Formula	Symmetry	Method	Result
Ba7Pt(GaO3)6	R-3	ML-DFT-r2SCAN	hole effective mass m_p* 16 m₀
C12H32Cl2NiV4O8	P-1	ML-r2SCAN+rVV10	hole effective mass m_p* 27 m₀
Cs4NdDy3Te8	R-3m	ML-r2SCAN+rVV10	hole effective mass m_p* 0.5 m₀
CsC2N3	C2/c	ML-DFT-r2SCAN	hole effective mass m_p* 10 m₀
CaLa8CdO14	P2_1	ML-DFT-r2SCAN	hole effective mass m_p* 5 m₀
Er2Tm2Te3S3	P6_3	ML-DFT-r2SCAN	hole effective mass m_p* 0.5 m₀
BaGdCl5	C2/c	ML-r2SCAN+rVV10	hole effective mass m_p* 2.2 m₀
Ba3PbS4	Pm-3m	ML-r2SCAN+rVV10, averaged at 300 K	mean hole effective mass m_h* 0.23 m₀
Sr4V2O9	P-3c1	ML-DFT-r2SCAN	hole effective mass m_p* 8 m₀
barium sulphite	Pnma	ML-DFT-r2SCAN	hole effective mass m_p* 4 m₀
Cs2K5NiCl4F9	Cmce	ML-DFT-r2SCAN	hole effective mass m_p* 8 m₀
Rb3ScSb2O6	P-3m1	ML-DFT-r2SCAN	hole effective mass m_p* 1.2 m₀
zirconium phosphite	P-3	ML-r2SCAN+rVV10	hole effective mass m_p* 2.8 m₀
Ca5Mo2N7	P-1	ML-DFT-r2SCAN	hole effective mass m_p* 7 m₀
Ge(TeO3)2	P2_1/c	ML-DFT-r2SCAN	hole effective mass m_p* 4 m₀
Na7HgIn9Se18	P312	ML-r2SCAN+rVV10	hole effective mass m_p* 1.4 m₀